Estimates, from a fitted model

# ML-estimated enthalpy of formation [eV/atom]; ML-estimated Debye temperature Θ_D [K]; ML-estimated highest phonon frequency [cm⁻¹]; ML-estimated bulk modulus [GPa]
AsV₅: -0.32 476 355 173
Ag₅F₁₃Zr₂: -2.58 204 533 55
ZnCrF5: -2.83 438 654 79
FeSe₃Sm: -1.27 231 244 67
CaCdO₇SeSn: -1.78 355 885 85
Br₂₁Cs₇HgOs₃: -1.18 106 242 12.1
Mg₃O₆Te: -2.47 615 776 146
SmN2: -1.06 409 1184 147
Ba₃Br₂F₁₆: -2.36 220 582 29.5
ScN2: -1.16 719 1098 188
Bi₂Sm: -0.76 158 125 57
Cl₁₅EuLa₆Te₃: -2.60 212 269 44.4
Ag8PbSe6 (P63cm): -0.19 147 201 51
Li₂O₃S: -2.01 456 1053 37.4
GaZn: -0.06 293 201 68
CdO₂Sr: -2.21 383 409 108
ReH4NS4: -0.27 201 2411 12.9
N₄Os₃: 0.18 406 750 305
La₀.₀₅Zr₁.₉₅Ni: -0.36 222 216 108
AuI3: -0.06 104 183 13.0
BiO: -1.03 191 391 72
AgLaO₂: -2.40 250 573 94
AsPt₃: -0.24 205 224 213
Os₃Sn (Fm3̄m, #225): 0.29 291 192 283
FRuS: -1.14 365 499 126
Cl2O3: 0.01 191 1032 12.1
Ce₃NaO₅S₂: -3.01 352 618 87
ErOs₂: -0.31 270 261 233
Hf2Cd6Sn5: -0.17 209 179 69
CrS₃: -0.63 374 511 48.6
Ba₂F₆Ni: -3.52 322 480 62
Ag₂BeGeTe₄: -0.17 187 451 43.5